Predictions of a model fitted to DFT for known or invented materials

With ML-r2SCAN+rVV10, we obtain for Sn3BaS4 in P2_1/m a mh* of 0.5 m_0.
With ML-r2SCAN meta-GGA, we obtain for a dilute Mg impurity in fcc Ag a solution energy referenced to the solute's elemental chemical potential of -0.6 eV.
Calculations on Cr2NaAs2S2O2 in R-3m with ML-optB86b-vdW yield a formation energy per atom of -1.0 eV per atom.
Calculations on a neutral missing N atom in TaNd3N4 in C2/c (N-rich) with ML-r2SCAN meta-GGA yield a formation enthalpy of 3.6 eV.
With ML-r2SCAN meta-GGA, we obtain for In2Al3PdSr3 in P-62m an estimated VBM–CBM gap of 0.0 eV.
Calculations on Be3Mo deposited on alumina with ML-r2SCAN meta-GGA (remark: a learned potential made the glass; this method failed a lab check) yield an effective work function of 3.8 eV.
With ML-r2SCAN meta-GGA, we obtain for Au6Rh10In9Zr15 in P-62m a formation energy per atom of -0.7 eV per atom.
Calculations on Ba9Zn2Co2Ag in Amm2 with ML-r2SCAN meta-GGA yield an estimated VBM–CBM gap of 0.0 eV.
With ML-r2SCAN meta-GGA, we obtain for Au3Bi2In4Zn3La6 in I4/mmm a bulk modulus B0 of 63 GPa.
With ML-r2SCAN+rVV10, we obtain for Pm-3n Mo3Si(100) on P42/mnm GeO2(100) (remark: this method failed a lab check) a work of separation of 2.3 J m-2.
With ML-r2SCAN, averaged at 300 K, over all directions, we obtain for Y2Si2Hg2H4Se7 in P21/m an average hole effective mass of 1.2 m_0.
Calculations on Sn2Ni5InCa2 in Imma with ML-r2SCAN meta-GGA yield a bulk modulus B0 of 94 GPa.
Calculations on Sc3RuC4 in contact with N-terminated diamond(001) with ML-r2SCAN meta-GGA yield an areal energy density of the interface of 1.6 J m-2.
Calculations on the (112) surface of Cd4BeTe5 in I-4m2 with an ML model of the study of adsorption in HSE06 (starting from r2SCAN+rVV10's structures) yield a hybrid-DFT (HSE06) adsorption energy for *S of 0.5 eV.
Calculations on the junction between strontium germanate and BiAlO3, (001) orientation, at the in-plane lattice constant of LSAT with an ML model of a dielectric-dependent hybrid + SOC (remark: this method failed a lab check) yield an Ev(SrGeO3) - Ev(BiAlO3) of -0.6 eV.
With ML-r2SCAN meta-GGA, we obtain for crystalline Au3W deposited on alumina (remark: a learned potential made the glass) a work per unit area to separate the interface without relaxation of 1.2 J m-2.
With ML-r2SCAN with hybrid band edges, we obtain for TiN0.8O0.8 on gallium nitride (remark: a learned potential made the glass; this method failed a lab check) an electron tunneling barrier of 0.0 eV.
With ML-HSE06 + SOC, we obtain for the junction between aluminum phosphide and In0.1875Al0.4375Ga0.375P, (001) orientation, at the in-plane lattice constant of GaAs (remark: this method failed a lab check) an Ec(In0.1875Al0.4375Ga0.375P) - Ec(AlP) of 0.3 eV.
With an ML model of the study of adsorption in HSE06 (starting from r2SCAN's structures), we obtain for the (010) surface of Nb2O5 in Pbam a hybrid-DFT (HSE06) adsorption energy for *F of 1.6 eV.
Calculations on the Zn7(CN2)6(OH)F(010) surface in Cm with ML-r2SCAN+rVV10 yield a valence band maximum below the vacuum level of 5.9 eV.
With ML-r2SCAN+rVV10, we obtain for InEr3S6 in Pnnm (at 300 K) a κ_lat without phonon-isotope scattering of 1.7 W m⁻¹ K⁻¹.
With ML-r2SCAN+rVV10, we obtain for a-TiO0.14N1.24 (remark: a learned potential made the glass) a formation energy per atom (E_form) of -1.8 eV per atom.
Calculations on Cd0.5625Mg0.4375Se0.75Te0.25/CdSe on GaSb(001) with ML-HSE06 + SOC (remark: this method failed a lab check) yield an Ev(Cd0.5625Mg0.4375Se0.75Te0.25) - Ev(CdSe) of 0.1 eV.
Calculations on Rh3Al in P6_3/mmc with ML-r2SCAN meta-GGA yield a bulk modulus B0 of 235 GPa.
With ML-r2SCAN+rVV10 with HSE06 band edges, we obtain for Pnma PtGe(101) on Fm-3m SrSe(100) (remark: this method failed a lab check) an electron barrier height of 1.3 eV.
With ML-r2SCAN+rVV10 with HSE06 band edges, we obtain for the cubic SnF3(111)/monoclinic vanadium tetrasulfide (11-1) heterointerface an Ev(SnF3) - Ev(VS4) of -1.8 eV.
With ML-r2SCAN meta-GGA, we obtain for GaBiCaS4 in I-4 (at 300 K) a κ_lat without phonon-isotope scattering of 0.7 W m⁻¹ K⁻¹.
Calculations on Al0.6875Ga0.3125Sb/Zn0.8125Cd0.1875Te on In0.555Ga0.445As(110) with ML-HSE06 + SOC (remark: this method failed a lab check) yield an Ec(Zn0.8125Cd0.1875Te) - Ec(Al0.6875Ga0.3125Sb) of 0.3 eV.
With an ML model of an optimally tuned hybrid with spin-orbit coupling, we obtain for In2AlP3Se6S6 in C2/m an estimated VBM–CBM gap of 2.9 eV.
With ML-HSE06 hybrid DFT, we obtain for Sc3YCa3Te8 in R-3m an estimated VBM–CBM gap of 0.0 eV.
With ML-RPBE, we obtain for the (102) surface of MnFeCoSi in P4/nmm a RPBE ΔE_ads(*O) of -0.8 eV.
With ML-r2SCAN+rVV10 with HSE06 band edges, we obtain for a cubic LaPd3(100) contact on orthorhombic BaPdS2(110) (remark: this method failed a lab check) an electron barrier height of 0.1 eV.